Calculated results with some random noise added

Formula & Symmetry & Case & Functional & Remark & Result \\
\hline
β-Si3N4 & P63/m & B on Si's site next to Mg on Si's site & approximate HSE06 hybrid DFT & the host may rearrange around B_Si–Mg_Si(+1) & trap level E_t − E_v (+/0) 0.03 eV \\
CuAu-I ordered InGaAs2 & P-4m2, No. 115 & C–Zn complex (CAs–ZnGa), alloy with ordered site occupancy & approximate HSE06 hybrid DFT & - & pairing energy for Fermi energy at the valence band edge (energy cost of separating the pair) -0.62 eV \\
HfO2 & Pca2_1, No. 29 & As_i migration, polar orthorhombic, q=-1 & approximate r2SCAN meta-GGA & - & migration barrier E_m in the [1 0 0] direction 0.09 eV \\
ZrO2 & P2_1/c, No. 14 & Sn_i migration, monoclinic, q=+4 & approximate r2SCAN meta-GGA & - & migration barrier E_m in the [1 0 1] direction 2.27 eV \\
CaF2 & Fm-3m, No. 225 & Ga_i migration, fluorite-type, q=+1 & approximate r2SCAN meta-GGA & - & energy barrier for three-dimensional migration 1.5 eV \\
4H-SiC & P63mc & As on Si's site next to O on C's site & approximate HSE06 hybrid DFT & - & pairing energy for neutral pair from neutral constituents (energy cost of separating the pair) 2.46 eV \\
GeO2 & P42/mnm & Ta migration by the interstitial mechanism, rutile, charge +5 & approximate HSE06 hybrid DFT & r2SCAN's barrier changed by -0.85 eV from the smaller supercell to the larger, so it may not be converged in the cell's size; In r2SCAN a form with the displaced host atom further from the guest, or the host further rearranged, lies up to 0.8 eV below the lowest compact form & energy barrier for three-dimensional migration 2.14 eV \\
α-quartz SiO2 & - & Mg–F complex (Mg_Si–F_i) & approximate HSE06 hybrid DFT & Mg_Si–F_i(-3) may not be converged; Mg_Si–F_i can rearrange into a lower defect; F_i can rearrange into a lower defect & pairing energy for Fermi energy at the conduction band edge (energy cost of separating the pair) -1.07 eV \\
alpha-Al2O3 & R-3c, No. 167 & Ca–Si complex (CaAl–SiAl) & approximate HSE06 hybrid DFT & - & pairing energy for Ca_Al^{0} + Si_Al^{+} -> (Ca_Al-Si_Al)^{+} (energy cost of separating the pair) 0.04 eV \\
zircon-type HfSiO4 & - & Si–Ti complex (SiHf–TiHf) & approximate HSE06 hybrid DFT & - & pairing energy for Si_Hf^{2-} + Ti_Hf^{-} -> (Si_Hf-Ti_Hf)^{3-} (energy cost of separating the pair) -0.03 eV \\
C & Fd-3m, No. 227 & S-vacancy complex (SC–VC) & approximate HSE06 hybrid DFT & - & pairing energy for S_C^{0} + V_C^{-} -> (S_C-V_C)^{-} (energy cost of separating the pair) 10.02 eV \\
diamond cubic Si & Fd-3m, No. 227 & Au–Ge complex (AuSi–GeSi) & approximate HSE06 hybrid DFT & - & pairing energy for Au_Si^{-} + Ge_Si^{0} -> (Au_Si-Ge_Si)^{-} (energy cost of separating the pair) 0.15 eV \\
ZB GaAs & - & B–vacancy complex (BGa–VAs) & approximate HSE06 hybrid DFT & the host may rearrange around B_Ga–v_As(-1); B_Ga–v_As can rearrange into a lower defect & trap level E_t − E_v (+/-) 0.85 eV \\
2H-AlN & - & Zr–vacancy complex (ZrAl–VAl) & approximate HSE06 hybrid DFT & v_Al can rearrange into a lower defect & pairing energy for Zr_Al^{+} + V_Al^{2-} -> (Zr_Al-V_Al)^{-} (energy cost of separating the pair) 1.99 eV \\
anatase TiO2 & I41/amd & Nb on Ti's site next to interstitial H & approximate HSE06 hybrid DFT & - & pairing energy for neutral pair from neutral constituents (energy cost of separating the pair) 0.33 eV \\
In2O3 & Ia-3, No. 206 & He_i migration, bixbyite, q=0 & approximate HSE06 hybrid DFT & - & energy barrier for three-dimensional migration 0.73 eV \\
monoclinic Ga2O3 & - & Cl–S complex (ClO–SO) & approximate HSE06 hybrid DFT & - & pairing energy for Cl_O^{+} + S_O^{2+} -> (Cl_O-S_O)^{3+} (energy cost of separating the pair) -0.38 eV \\
Ir & Fm-3m, No. 225 & Si–vacancy pair moving on the Ir sublattice, fcc & approximate r2SCAN meta-GGA & - & energy barrier for three-dimensional migration 1.13 eV \\
2H-MoS2 & - & Cl–N complex (ClS–NS) & approximate HSE06 hybrid DFT & - & pairing energy for Cl_S^{0} + N_S^{-} -> (Cl_S-N_S)^{-} (energy cost of separating the pair) 0.61 eV \\
diamond-cubic Ge & Fd-3m & Al on Ge's site next to Sn on Ge's site & approximate HSE06 hybrid DFT & - & pairing energy for Al_Ge^{-} + Sn_Ge^{0} -> (Al_Ge-Sn_Ge)^{-} (energy cost of separating the pair) 0.33 eV \\
SnO2 & P4_2/mnm, No. 136 & Nb–vacancy pair moving on the Sn sublattice, rutile, q=-3 & approximate r2SCAN meta-GGA & - & migration barrier E_m in the [0 0 1] direction 3.66 eV \\
wurtzite GaN & P63mc & Ge on Ga's site next to Zn on Ga's site & approximate HSE06 hybrid DFT & - & pairing energy for Fermi energy at the conduction band edge (energy cost of separating the pair) 0.27 eV \\
HfZrO4 & Pc, No. 7 & Al–La complex (AlHf–LaZr), alloy with ordered site occupancy & approximate HSE06 hybrid DFT & the host may rearrange around Al_Hf–La_Zr(+1); a lower state of Al_Hf–La_Zr(+1) may be missing; Al_Hf–La_Zr can rearrange into a lower defect; the host may rearrange around Al_Hf(+1); the host may rearrange around La_Zr(+2) & pairing energy for Fermi level at the host's own trapped hole's level (energy cost of separating the pair) 1.77 eV \\
cubic ZnSe & - & Al–vacancy complex (AlZn–VZn) & approximate HSE06 hybrid DFT & - & pairing energy for neutral pair from neutral constituents (energy cost of separating the pair) 2.22 eV \\
hexagonal BN & - & Be–vacancy complex (BeB–VB) & approximate HSE06 hybrid DFT & Be_B–v_B(0) can rearrange into a lower defect; Be_B–v_B(0) has rearranged away from the named sites; Be_B–v_B can rearrange into a lower defect; v_B can rearrange into a lower defect & pairing energy for neutral pair from neutral constituents (energy cost of separating the pair) 2.72 eV \\